Machine-learning estimates, not calculations

Q: What does ML-predicted r2SCAN give for Zn_Zr–V_Zr pair, q = -4 in ZrO2 (P21/c) (monoclinic)?
A: The migration barrier is 2.47 eV.